NdAl4Zn2 in P42/mnm
functional: ML-r2SCAN meta-GGA
real part of the dielectric constant at a wavelength of 633 nm: -11.9

NbNiPdZn in F-43m
functional: ML-r2SCAN meta-GGA
real part of the dielectric constant at a wavelength of 633 nm: 5.6